Every entry in this file is a machine-learned estimate of what the listed functional would return, not a calculated or measured result. Some random noise has been added.

Question: For the ruthenium interstitial where ruthenium meets silicon(110) (remark: an idealized interface), what is the segregation energy (best interface site versus semiconductor bulk, negative values favour pile-up) in ML-r2SCAN meta-GGA? Answer: about -3.3 eV.
The trapping energy (energy released when the neutral cluster binds one more neutral interstitial) obtained with ML-HSE06 hybrid DFT for a vacant site bordered by one Se in substitutional positions in diamond cubic Si (Fd-3m) after capturing the aluminum interstitial is about 5.2 eV.
The ML-r2SCAN meta-GGA functional places the best-site segregation energy (interface minus semiconductor interior) for the calcium (fcc)/silicon(100) interface with arsenic substituting for Si (remark: an idealized interface) at about -1.4 eV.
In the ML-r2SCAN meta-GGA description of one hafnium atom in an interstitial position in the interfacial region of barium monosilicide/germanium(111) (remark: an idealized interface), the bulk-to-interface transfer energy (dopant energy at the best interface site minus that in the semiconductor) is -2.98 eV.
For interstitial Al next to interstitial H in Si2N2O (Cmc21), we find the ML-HSE06 hybrid DFT binding energy (positive if they attract) (between neutral defects) to be 3.3 eV.
Estimated binding energy (positive if they attract) (between neutral defects) for a complex of vanadium replacing Be and a Co interstitial defect in bromellite (beryllium oxide) (ML-HSE06 hybrid DFT): 1.5 eV.
Checked the ML-r²SCAN+rVV10 work of separation (relaxed separated slabs minus the joined interface, per unit area, with the impurity on its preferred side) for molybdenum(110)/lanthanum scandate (001) (orthorhombic perovskite type) with 1.1e15 atoms/cm² of carbon between film and substrate (remark: this method failed a lab check: a work of adhesion's change between two substrates) and got 1.0 J/m^2.
For the Cu$_{3}$Au(111)/dinickel silicide (101) (Co2Si type) stack with boron at a dose of 4.2e14 cm^-2 between the layers (remark: not checked against measurements), the interfacial work of separation at the ML-r2SCAN meta-GGA level of theory is about 2.5 J/m^2.
Method: ML-HSE06 hybrid DFT; property: binding energy (positive if they attract) (between neutral defects); structure: the C_{N}–Nb_{i} pair in wurtzite AlN (P63mc); value: 5.4 eV.
Evaluating the pair binding energy for neutral pair from neutral constituents (positive means attraction) for a substitutional B impurity neighboring a substitutional C impurity (B$_{Ge}$–C$_{Ge}$) in germanium with ML-HSE06 hybrid DFT gives -0.2 eV.
For a substitutional palladium dopant neighboring a substitutional lanthanum dopant in Si-I, the ML-HSE06 hybrid DFT E_bind (positive means attraction) for neutral defects is 2.25 eV.
Applied to the copper interstitial located at the SiGe(110)/antimony (arsenic type) boundary (remark: an idealized interface), ML-r2SCAN meta-GGA gives the dopant segregation energy as -1.7 eV.
The dopant segregation energy (best interface site relative to the semiconductor interior, negative if the interface is preferred) obtained with ML-r2SCAN meta-GGA for an interface between palladium monosilicide and silicon(110) containing the tungsten interstitial (remark: an idealized interface) is -1.5 eV.
At the ML-HSE06 hybrid DFT level, the binding energy (neutral pair from neutral constituents, positive means attraction) for the Al_{i}-Cl_{i} complex in cubic Sc2O3 (Ia-3, no. 206) is 5.15 eV.
Note on interstitial Mo next to interstitial Pt in diamond-cubic Ge (Fd-3m): pair binding energy (neutral defects, positive if bound) with ML-HSE06 hybrid DFT is 1.32 eV.
With ML-r2SCAN meta-GGA, the interface segregation energy (lowest-energy interface site minus semiconductor bulk site) for tellurium on the Si sublattice in the interfacial region of calcium (fcc)/silicon(110) (remark: an idealized interface) is about -4.3 eV.
